Machine-learning estimates, not calculations

Mo on Hf's site next to interstitial Be in monoclinic HfO2 (space group P21/c) was studied in ML-DFT-HSE06, where its E<sub>b</sub> (E<sub>F</sub> = E<sub>v</sub> + E<sub>g</sub>/2, > 0 is attractive) equals -0.17 eV.